ML estimates for real and hypothetical materials (not calculations):

We ran ML-r²SCAN+rVV10 on amorphous Si73Ca27 oxynitride with 43% N (remark: a learned potential made the glass) and found that its formation energy is -2.25 eV/atom.
When amorphous Si90Ca10 oxynitride with 32% N is calculated with ML-r²SCAN+rVV10 (remark: a learned potential made the glass), the formation energy is -2.32 eV/atom.
When Lu0.26Ga0.16Se0.22S0.36 glass is calculated with ML-r²SCAN+rVV10 (remark: a learned potential made the glass), the formation energy is -1.45 eV/atom.
When amorphous Ni51Mo49 is calculated with ML-DFT (r2SCAN) (remark: a learned potential made the glass), the formation energy is 0.16 eV/atom.
We ran ML-r²SCAN+rVV10 on Nb0.17Ge0.06As0.27Se0.5 glass (remark: a learned potential made the glass) and found that its formation energy is -0.33 eV/atom.
We ran ML-r²SCAN+rVV10 on amorphous Ta70Pb19Zr11 oxide (remark: a learned potential made the glass) and found that its formation energy is -2.91 eV/atom.
We ran ML-r²SCAN+rVV10 on Si0.48P0.28Al0.24O2.02 glass (remark: a learned potential made the glass) and found that its formation energy is -2.83 eV/atom.
We ran ML-r²SCAN+rVV10 on Si0.69Ge0.24Sc0.07O1.965 glass (remark: a learned potential made the glass) and found that its formation energy is -2.70 eV/atom.
We ran ML-r²SCAN+rVV10 on Nb0.63N0.37 glass (density 2.757 g/cm³) (remark: a learned potential made the glass) and found that its formation energy is -0.66 eV/atom.
When Ge0.27Sb0.32Se0.41 glass is calculated with ML-r²SCAN+rVV10 (remark: a learned potential made the glass), the formation energy is -0.06 eV/atom.
When amorphous Ni88Ca5B7 is calculated with ML-DFT (r2SCAN) (remark: a learned potential made the glass), the formation energy is 0.06 eV/atom.
When Sb0.42Te0.22Se0.36 glass is calculated with ML-r²SCAN+rVV10 (remark: a learned potential made the glass), the formation energy is -0.11 eV/atom.
When Mg0.65Ge0.29Al0.06O1.32 glass is calculated with ML-r²SCAN+rVV10 (remark: a learned potential made the glass), the formation energy is -2.54 eV/atom.
We ran ML-DFT (r2SCAN) on amorphous La27Ti43Ca24W6 (remark: a learned potential made the glass) and found that its formation energy is 0.28 eV/atom.
When amorphous Sb51Y22Hf27 is calculated with ML-r²SCAN+rVV10 (remark: a learned potential made the glass), the formation energy is -0.60 eV/atom.
When amorphous Nb66Y27Zr7 oxide is calculated with ML-r²SCAN+rVV10 (remark: a learned potential made the glass), the formation energy is -3.18 eV/atom.